Learned estimates of DFT results for possibly hypothetical materials (not calculations):

When the (221) surface of OPdB (space group Cmcm) is calculated with ML-RPBE, the RPBE-calculated adsorption energy E_ads for OH is -0.30 eV.
When GaCo(001) (space group P4/mmm, tetragonal) is calculated with ML-BEEF-vdW, on RPBE's structures, the COOH adsorption energy (BEEF-vdW) is -0.84 eV.
When V12C2Se15N(110) (space group Imm2, orthorhombic) is calculated with ML-RPBE, the ΔE_N (RPBE) is 0.27 eV.
When Mn4Nb3Ni9Sb8(0001) (space group P-6, hexagonal) is calculated with ML-BEEF-vdW, on RPBE's structures, the CH3 adsorption energy (BEEF-vdW) is 0.39 eV.
We ran ML-RPBE on the (0001) surface of Ni3Si2Se2 (space group R-3m) and found that its RPBE-calculated adsorption energy E_ads for CO is -0.10 eV.
We ran ML-RPBE on the (001) surface of Ir3Si2 (space group P4/nmm) and found that its ΔE_H (RPBE) is -0.44 eV.
When the (110) surface of TlTeSe2 (space group P-1) is calculated with an ML model of the study of adsorption in HSE06 (starting from r2SCAN's structures), the oxygen adsorption energy calculated with the HSE06 hybrid functional is 1.94 eV.
When ZrMoBe2(001) (space group Amm2, orthorhombic) is calculated with ML-BEEF-vdW, on RPBE's structures, the BEEF-vdW oxygen adsorption energy E_ads is -2.57 eV.
We ran an ML model of the study of adsorption in HSE06 (starting from r2SCAN's structures) on the (30-32) surface of Ta6CoAl2 (space group P-62m) and found that its nitrogen adsorption energy calculated with the HSE06 hybrid functional is -2.82 eV.
When Ti5Si6(210) (space group Pmma, orthorhombic) is calculated with ML-RPBE, the RPBE-calculated adsorption energy E_ads for N2 is -0.97 eV.
When NaPtUSe3(110) (space group Cmcm, orthorhombic) is calculated with ML-RPBE, the ΔE_Cl (RPBE) is -0.73 eV.
We ran an ML model of the study of adsorption in HSE06 (starting from r2SCAN's structures) on the (010) surface of CoNi9 (space group Cmc21) and found that its nitrogen adsorption energy calculated with the HSE06 hybrid functional is -0.23 eV.
We ran an ML model of the study of adsorption in HSE06 (starting from r2SCAN+rVV10's structures) on the (114) surface of SrFeNiAs2 (space group I-4m2) and found that its CO adsorption energy (HSE06) is -1.26 eV.
When Mn2BeN3(112) (space group I4/mmm, tetragonal) is calculated with an ML model of the study of adsorption in HSE06+D4 (starting from r2SCAN's structures), the ΔE_ads of Cl (HSE06-D4) is -1.09 eV.
We ran ML-RPBE on Y5Au4Zn(112) (space group P4/mmm, tetragonal) and found that its RPBE-calculated adsorption energy E_ads for CH3 is 0.42 eV.
We ran ML-RPBE on V2TcSi(100) (space group F-43m, cubic) and found that its RPBE-calculated adsorption energy E_ads for CO is -2.06 eV.
When Mg(IO3)2(0001) (space group P3, trigonal) is calculated with ML-RPBE, the ΔE_C (RPBE) is 4.51 eV.
We ran ML-RPBE on LaPtAlGe(100) (space group Cmcm, orthorhombic) and found that its ΔE_C (RPBE) is 2.63 eV.
We ran ML-BEEF-vdW, on RPBE's structures on MnPt2Zn2Al2(01-15) (space group R-3m, rhombohedral) and found that its CO adsorption energy (BEEF-vdW) is -0.89 eV.
We ran an ML model of the study of adsorption in HSE06 (starting from r2SCAN's structures) on the (100) surface of Sr2Ag2O3 (space group Cc) and found that its H2O adsorption energy (HSE06) is -0.88 eV.
We ran ML-RPBE on HoMn2In4(101) (space group I4/mmm, tetragonal) and found that its ΔE_H (RPBE) is -0.16 eV.
When the (110) surface of KBaSbO4 (space group I4mm) is calculated with an ML model of the study of adsorption in HSE06+D4 (starting from r2SCAN's structures), the OH adsorption energy (HSE06+D4) is 0.92 eV.
We ran ML-RPBE on Rh5Ge(021) (space group Cmmm, orthorhombic) and found that its RPBE-calculated adsorption energy E_ads for OH is 0.33 eV.
When MgV2O5(130) (space group Cmcm, orthorhombic) is calculated with an ML model of the study of adsorption in HSE06 (starting from r2SCAN's structures), the sulfur adsorption energy calculated with the HSE06 hybrid functional is -0.09 eV.